Estimates, from a fitted model

# ML-estimated volume per atom [Å³/atom]; ML-estimated total thermal conductivity [W/(m K)]
TcAg₂Cl₆ = 23.2, 0.60
BH₄Pb₇BrO = 21.1, 2.69
CaTe₈O₆F₄ = 19.89, 1.28
PtS₂O₅ = 14.79, 4.74
Eu10Mn2SiSb4O24 = 14.47, 2.28
Zn3Rh (space group Pm-3n) = 13.90, 38.8
Rb₂PdC₄S₄O₄ = 21.2, 1.30
NdInS₂O = 20.0, 1.75
SrAgAs₃H₆O₁₂ = 11.69, 1.18
Ag₂Na₅C₆SBrO₅ = 16.33, 1.20
YZr₃FeSb₂ = 21.8, 3.99
TmCrSe₂O (space group C2/m, no. 12) = 17.54, 2.14
KYGeO₄ = 15.38, 3.19
TiFeBi0.61Sm0.39PbO6 = 12.70, 1.55
GeMgRb₂Te₄ = 35.4, 0.68
FeH₄C₄O₄P₆ = 15.39, 3.53
Rb₁₃Al₃Cd₂PtF₃₀ = 17.54, 0.79
Tb4GaSbSe9 = 24.6, 0.63
K₂LiNbO₄ = 16.46, 1.35
SrZr₇Bi₆B₂O₂₇ = 13.32, 1.27
Zn₀.₉Mn₀.₁ = 14.72, 30.7
Ga₂CoS₄ (space group P-3m1, no. 164) = 19.75, 4.77
Ca2LiBeB3O8 = 10.12, 2.20
KIn₃F₁₀ = 14.28, 2.09
CsTi₆H₅S₆Cl₂ = 16.84, 1.79
InBiBr₅.₁Cl₀.₉ = 32.6, 0.409
MgHg₂TeO₆ = 12.48, 2.67
Hf₀.₁₅O₃PbTi₀.₈₅ = 13.05, 1.78
TaH₆N₂Cl₃O₂ = 13.02, 1.24
NaY3GeS7 = 20.6, 1.21
NaV₂CoP₂H₅O₆ = 10.74, 2.15
Er2MnSi2 = 19.12, 2.67